At the ML-r2SCAN with HSE06's shift level, Hf₂₀Se₈₀ glass (remark: a learned potential made the glass; this method failed a lab check) shows a predicted Tauc band gap of 1.66 eV.

At the ML-r²SCAN level, Al₂CF₂ in P3̄m1, trigonal (temperature: 300 K) shows an isotopically pure lattice thermal conductivity of 16.7 W/m·K.

According to ML-r²SCAN, BaCa₆SiNi₃Ir₂ in Imm2, orthorhombic has a bulk modulus B_0 of 44.6 GPa.

According to ML-r2SCAN+rVV10 with HSE06 band edges, a cubic GaN(110)/rhombohedral RbSmSe₂(101̄4) heterostructure (remark: 4f levels left out) has a VBO (film relative to the substrate) of -0.69 eV.

According to an ML model of a dielectric-dependent hybrid + SOC, the β-Ga₀.₇₅Al₁.₂₅O₃–β-Al₀.₂₅In₀.₅Ga₁.₂₅O₃ heterointerface, (2̄01) orientation, at the in-plane lattice constant of β-Al₀.₅Ga₁.₅O₃ (remark: this method failed a lab check) has a CBO (second layer relative to the first layer) of -1.19 eV.

According to ML-r²SCAN, HgCu₂SiSe₃S in Cm, monoclinic (temperature: 300 K) has an isotopically pure lattice thermal conductivity of 1.21 W/m·K.

At the ML-optB86b-vdW level, AlAgSc in P6₃/mmc, hexagonal shows a predicted energy gap of 0.00 eV.

According to ML-PBEsol, Y12Ni6Sn in Im-3 has an electron-phonon resistivity at 300 K of 184 uOhm cm.

At the ML-r²SCAN level, ordered Mg₀.₇₅Zn₁.₂₅PtO₄ in Cmm2, orthorhombic shows an electron effective mass m* of 0.87 m0.

According to ML-r2SCAN+rVV10, the point defect Vac_Se× in VCs₂PoSe₂ in C2/m, monoclinic (Se-rich) has a formation energy E_f of 3.63 eV.

At the ML-r2SCAN+rVV10 level, a bilayer of FePS₃ (remark: this method failed a lab check) shows a work of separation W_sep of 0.269 J/m^2.

According to ML-r²SCAN, the interface between NbNi₃ and InGaAs₂(001) has an interface energy per unit area of 0.89 J/m^2.

According to ML-r2SCAN with HSE06 band edges, the interface between ZrNi₂Si₂ and AlN(0001̄) (remark: this method failed a lab check) has an E_c − E_F at the interface of 2.16 eV.

At the ML-HSE06 + SOC level, the Ga₀.₅In₀.₅Sb–Hg₀.₁₂₅Cd₀.₂₅Mg₀.₆₂₅Te heterointerface, (001) orientation, at the in-plane lattice constant of InAs (remark: this method failed a lab check) shows a CBO (second layer relative to the first layer) of 0.54 eV.

At the ML-r2SCAN+rVV10 level, ReNaKCl₆ in P3̄1c, trigonal shows a bulk modulus B_0 of 17.7 GPa.

At the ML-r2SCAN+rVV10 level, Ir(001) in contact with Ti₅Si₃(101̄0) (Mn5Si3 structure) (remark: this method failed a lab check) shows a W_sep of 5.86 J/m^2.

According to ML-r²SCAN, Os₃Ir/a-Al₂O₃ (remark: a learned potential made the glass; this method failed a lab check) has a gate electrode EWF of 4.70 eV.

At the ML-r2SCAN+rVV10 level, ZnO–SiO₂–WO₃ glass (63 mol% ZnO, 29 mol% SiO₂, 8 mol% WO₃) (remark: a learned potential made the glass) shows a Young's modulus of 76 GPa.

According to ML-r²SCAN, the point defect V_Sr× in strontium carbonate (SrCO₃) in Pnma, orthorhombic (Sr-rich) has a formation energy E_f of 10.82 eV.

According to ML-r2SCAN and r2SCAN+rVV10, ZnGe2F6 in C2/c has a high-frequency dielectric constant of 2.62.

At the ML-r²SCAN level, the (001) surface of CaBrF in P4/nmm shows an IP of 7.90 eV.

At the ML-HSE06 level, Si₀.₈₅Ta₀.₀₉Al₀.₀₆O₁.₃N₀.₄₈ glass (remark: a learned potential made the glass) shows a predicted gap with tail states of 3.72 eV.

At the ML-r2SCAN+rVV10 with HSE06 band edges level, orthorhombic Si₂N₂O(010) with a rhombohedral Ni₃Se₂(011̄2) overlayer, fit 3 (remark: this method failed a lab check) shows an E_c − E_F at the interface of 4.65 eV.

According to an ML model of a dielectric-dependent hybrid + SOC, the LaGaO₃–Sr₀.₅Ba₀.₅HfO₃ heterointerface, (001) orientation, at the in-plane lattice constant of Ca₀.₅Pb₀.₅HfO₃ (remark: this method failed a lab check) has a VBO (first layer relative to the second layer) of 0.51 eV.

According to ML-r2SCAN+rVV10, cubic LaNi₂(110) on a monoclinic Cu₂SiS₃(010) substrate (remark: this method failed a lab check) has a W_sep of 2.36 J/m^2.

According to ML-HSE06 + SOC, the In₀.₃₁₂₅Ga₀.₆₈₇₅As₀.₉₃₇₅Sb₀.₀₆₂₅–In₀.₁₈₇₅Ga₀.₈₁₂₅As₀.₆₈₇₅P₀.₃₁₂₅ heterointerface, (001) orientation, at the in-plane lattice constant of InP (remark: this method failed a lab check) has a VBO (first layer relative to the second layer) of 0.07 eV.

At the ML-r²SCAN level, Ni in dilute solid solution in antimony (Sb) in Fd3̄m, cubic shows a ΔH_sol (elemental solute reference) of 0.81 eV.

According to ML-HSE06 with spin-orbit coupling where it matters, over all directions, Zn₅TaRb₃P₆ in P6₃/mmc, hexagonal has an electron effective mass m* of 0.48 m0.

At the ML-r²SCAN level, the Bi–Mo antisite pair in Mo₂Bi₂O₉ in Pbcn, orthorhombic (charge: 0) shows a swap energy ΔE_swap for two nearby atoms of 2.92 eV.

According to ML-r²SCAN, Pt₅Al₅Sc₆Zr₅ in Cmc2₁, orthorhombic has a plasma energy of 1.94 eV.

According to ML-r2SCAN with HSE06 band edges, the point defect V_Mg in magnesium heptaboride (MgB₇) in Imma, orthorhombic (remark: further charges may be stable) has an E(-1/0) - E_VBM of 0.69 eV.

At the ML-r2SCAN with HSE06 band edges level, interstitial Ni in BaAl4S7 in Pmn21 (in the growth that favours it most) (remark: further charges may be stable) shows a formation energy (E_F = E_g/2) of 1.28 eV.